Li2Hf2O5 (Pbcn)
functional: ML-DFT-r2SCAN
remark: without LO-TO splitting
highest-frequency Γ mode without LO–TO splitting: 796 cm^-1

CoB (Cmcm)
functional: ML-DFT-r2SCAN
remark: without LO-TO splitting
highest-frequency Γ mode without LO–TO splitting: 762 cm^-1

Ga2ZrO4 (I4mm)
functional: ML-r2SCAN+U
remark: without LO-TO splitting
highest-frequency Γ mode without LO–TO splitting: 739 cm^-1

BeFe3O5 (Cmcm)
functional: ML-r2SCAN+U
remark: without LO-TO splitting
highest-frequency Γ mode without LO–TO splitting: 848 cm^-1

Ba2Co8Cu3Ag3O24 (Im-3)
functional: ML-r2SCAN+U
remark: without LO-TO splitting
highest-frequency Γ mode without LO–TO splitting: 624 cm^-1

Ba3Ag2O2 (Pnma)
functional: ML-DFT-r2SCAN
remark: without LO-TO splitting
highest-frequency Γ mode without LO–TO splitting: 364 cm^-1

TiV2O6 (C2/m)
functional: ML-r2SCAN+U
remark: without LO-TO splitting
highest-frequency Γ mode without LO–TO splitting: 905 cm^-1

NaAg3HfTe4 (P-43m)
functional: ML-r2SCAN+rVV10
remark: without LO-TO splitting
highest-frequency Γ mode without LO–TO splitting: 200 cm^-1

Li3CoO2 (P4/mmm)
functional: ML-DFT-r2SCAN
remark: without LO-TO splitting
highest-frequency Γ mode without LO–TO splitting: 703 cm^-1

double perovskite NaLa2RuO6
functional: ML-DFT-r2SCAN
remark: without LO-TO splitting
highest-frequency Γ mode without LO–TO splitting: 677 cm^-1

Pb4ZrTi3O12 (I4mm)
functional: ML-r2SCANh
remark: without LO-TO splitting
highest-frequency Γ mode without LO–TO splitting: 821 cm^-1

BiLuO3 (P31m)
functional: ML-DFT-r2SCAN
remark: without LO-TO splitting
highest-frequency Γ mode without LO–TO splitting: 591 cm^-1

LiZn2ScS4 (Pmn21)
functional: ML-r2SCAN+rVV10
remark: without LO-TO splitting
highest-frequency Γ mode without LO–TO splitting: 406 cm^-1

Pr4Ga6O15 (Cm)
functional: ML-DFT-r2SCAN
remark: without LO-TO splitting
highest-frequency Γ mode without LO–TO splitting: 771 cm^-1

Hf3ICl7 (P3m1)
functional: ML-r2SCAN+rVV10
remark: without LO-TO splitting
highest-frequency Γ mode without LO–TO splitting: 327 cm^-1

C7H6N2S2 (P21/c)
functional: ML-DFT-r2SCAN
remark: without LO-TO splitting
highest-frequency Γ mode without LO–TO splitting: 3266 cm^-1